Estimates, from a fitted model

# ML-estimated energy gap [eV]; ML-estimated hardness [GPa]; ML-estimated volume per atom [Å³]
Ho0.7Y0.3N, 1.71 14.9 14.38
HgFe2O4, 1.73 5.4 12.11
Ce1 In1 S3, 1.23 2.74 23.0
SrZrSiGeO7, 5.70 8.0 13.40
Ge0.1Ga1.9Se3, 2.20 3.74 24.7
K2 Nb2 Pb1 Se11, 1.33 1.34 28.1
MnSeO3.88S0.12, 3.69 3.36 13.80
In1.8Al0.2O3, 3.52 9.5 12.52
Er3Ba0.025Ca0.475SiS7, 2.70 4.82 20.8
S4 Sb2 Tb1, 1.30 1.48 24.0
I2 Li3 Nd1 O14 Te2, 3.86 4.38 13.40
Mn0.4Fe0.6Te, 0.74 1.48 23.6
RbZn2AlO3Cl2, 6.04 2.97 20.8
Y4Hf2.3Zr0.7O12, 5.29 11.2 12.96
Fe4ICl3O4, 2.12 3.37 17.99
O8 Pd3 Sr2 [No. 166], 1.28 6.9 13.72
Cu1.86Rb0.14SnS3, 1.09 2.58 20.7
Mg0.62TiMn0.38O3, 2.37 7.6 10.68
Ge1 Mg2 Te4, 0.89 1.91 30.6
Ag2ZrH2(TeO3)2 [Cmce], 2.76 3.03 14.17
RbGe0.9C0.1I3, 1.70 0.71 41.7
La2MnSiO6, 3.34 8.1 12.22
Sn0.95Ge0.05Te, 0.24 0.60 31.5
Al1 Cl4 S1 Sb1, 3.26 0.82 28.3
Cu0.78In0.63Ga0.37Se2, 1.26 2.39 23.7
Hg3 K2 S4, 2.53 0.84 26.3
Al1 S7 Sb1 Tb2, 2.16 3.02 22.5
Ir1 Na1 O6 Zr2, 2.40 11.0 11.56
CsLu7Se10.95Te0.05, 1.67 2.90 28.4
As6 Ge1 Mg1 Sn6, 0.63 2.43 24.8
Na2ZnGe1.7Sn0.3S6, 2.87 1.97 23.5
CeOSb0.9Bi0.1Se2 [No. 129], 0.52 2.26 23.2